Output of a DFT surrogate for possibly hypothetical materials.

With ML-r2SCAN+rVV10 shifted to the HSE06 gap, we obtain for Ce₃In₂H₅I₄Cl₆ (P3m1, No. 156) a refractive index at 589 nm (across c) of 1.99.

Calculations on CaHgIrF6 (P-31c) with ML-r2SCAN shifted to the HSE06 gap+SOC yield a refractive index at 589 nm (across c) of 1.80.

With ML-r2SCAN+rVV10 shifted to the HSE06 gap, we obtain for CdB₂Se₄ (I4̄, No. 82) a refractive index at 589 nm (across c) of 2.78.

Calculations on Na2CeI6 (R-3) with ML-r2SCAN+rVV10 shifted to the HSE06 gap yield a refractive index at 589 nm (across c) of 2.48.

Calculations on Ge4Te3S (R3m) with ML-r2SCAN+rVV10 shifted to the HSE06 gap yield a refractive index at 589 nm (across c) of 5.21.

Calculations on Na₂TiF₆ (P4/mmm, No. 123) with ML-r2SCAN shifted to the HSE06 gap yield a refractive index at 589 nm (across c) of 1.46.

With ML-r2SCAN+rVV10 shifted to the HSE06 gap, we obtain for Np₅Te₂RhSe₆ (I4̄, No. 82) a refractive index at 589 nm (across c) of 3.81.

Calculations on HgMn₄Br₈ (R3̄m, No. 166) with ML-r2SCAN+U+rVV10 shifted to the HSE06 gap yield a refractive index at 589 nm (across c) of 2.01.

With ML-r2SCAN shifted to the HSE06 gap, we obtain for ScInSO₆ (P3̄1c, No. 163) a refractive index at 589 nm (across c) of 1.96.

Calculations on FeSc₂S₄ (I4̄, No. 82) with ML-r2SCAN shifted to the HSE06 gap yield a refractive index at 589 nm (across c) of 2.71.

Calculations on Ba₂TiWO₆ (I4/mmm, No. 139) with ML-r2SCAN+U shifted to the HSE06 gap yield a refractive index at 589 nm (across c) of 2.57.

Calculations on Ti₂Ru₃As₂ (R3m, No. 160) with ML-r2SCAN shifted to the HSE06 gap+SOC yield a refractive index at 589 nm (across c) of 5.82.

With ML-r2SCAN+U+rVV10 shifted to the HSE06 gap, we obtain for Sn(OH)F (R3m, No. 160) a refractive index at 589 nm (across c) of 1.98.

With ML-r2SCAN shifted to the HSE06 gap, we obtain for Ac₂BaSnO₆ (R3̄, No. 148) a refractive index at 589 nm (across c) of 2.00.

With ML-r2SCAN shifted to the HSE06 gap, we obtain for Cs₈HfB₂Pb₂O₁₂ (P6₃/m, No. 176) a refractive index at 589 nm (across c) of 1.95.

Calculations on FeAl₂S₄ (I4̄, No. 82) with ML-r2SCAN shifted to the HSE06 gap yield a refractive index at 589 nm (across c) of 2.11.

Calculations on Hf₃Pd₄Sb₄ (I4̄2m, No. 121) with ML-r2SCAN shifted to the HSE06 gap yield a refractive index at 589 nm (across c) of 5.36.

With ML-r2SCAN+U shifted to the HSE06 gap, we obtain for CrFeF₆ (R3̄, No. 148) a refractive index at 589 nm (across c) of 1.63.

Calculations on Cu2ZnGeSe4 (I-4) with ML-r2SCAN shifted to the HSE06 gap yield a refractive index at 589 nm (across c) of 3.37.

Calculations on U3CuSn3Cl21 (P4/mmm) with ML-r2SCAN+U shifted to the HSE06 gap yield a refractive index at 589 nm (across c) of 2.06.

With ML-r2SCAN+U shifted to the HSE06 gap, we obtain for Ra3Ga(BO3)3 (R-3) a refractive index at 589 nm (across c) of 1.80.

Calculations on Ba₆La₂In₄O₁₅ (P4̄m2, No. 115) with ML-r2SCAN shifted to the HSE06 gap yield a refractive index at 589 nm (across c) of 2.01.

With ML-r2SCAN+rVV10 shifted to the HSE06 gap, we obtain for V₆SiNi₃O₅F₃₀ (P3̄m1, No. 164) a refractive index at 589 nm (across c) of 1.70.

Calculations on ordered RbGa₀.₅In₀.₅Te₂ (I4̄, No. 82) with ML-r2SCAN+rVV10 shifted to the HSE06 gap yield a refractive index at 589 nm (across c) of 2.90.

Calculations on KIO₄ (I4₁/a, No. 88) with ML-r2SCAN shifted to the HSE06 gap yield a refractive index at 589 nm (across c) of 1.75.

With ML-r2SCAN shifted to the HSE06 gap, we obtain for Ca₆Mn₅Br₁₅ (R32, No. 155) a refractive index at 589 nm (across c) of 1.89.

Calculations on YSc(AsO₄)₂ (P3̄m1, No. 164) with ML-r2SCAN shifted to the HSE06 gap yield a refractive index at 589 nm (across c) of 1.79.

With ML-r2SCAN+rVV10 shifted to the HSE06 gap, we obtain for Na₂Li₂SrBi₂ (R3̄m, No. 166) a refractive index at 589 nm (across c) of 4.12.

With ML-r2SCAN+rVV10 shifted to the HSE06 gap, we obtain for TlCl (I4₁/amd, No. 141) a refractive index at 589 nm (across c) of 2.26.

Calculations on CsLi₂NbO₄ (I4̄2m, No. 121) with ML-r2SCAN shifted to the HSE06 gap yield a refractive index at 589 nm (across c) of 1.80.

Calculations on LiNiRhF6 (P42nm) with ML-r2SCAN+U shifted to the HSE06 gap yield a refractive index at 589 nm (across c) of 1.67.